# Neural-network predictions for materials that may not exist (not first-principles results)

Calculations on thallium magnesium palladium oxide (Tl$_{2}$Mg$_{3}$PdO$_{8}$) in R$\bar{3}$m with ML-HSE06 hybrid DFT yield a predicted VBM–CBM gap of 2.4 eV.
Calculations on FeTiAsSe2 in Cmcm with ML-HSE06 hybrid DFT yield a predicted VBM–CBM gap of 0.0 eV.